Machine-learning estimates, not calculations

Crystal & Theory & Work of separation [J/m²] \\
\hline
Cr$_2$AlC(10-10) [P6$_3$/mmc] with a HgPo(110) [Fm-3m] overlayer & estimated r²SCAN+rVV10 & 1.22 \\
Pd$_7$Se$_4$(010) [P2$_1$2$_1$2] with a HoHg(110) [Pm-3m] overlayer & estimated r²SCAN+rVV10 & 3.22 \\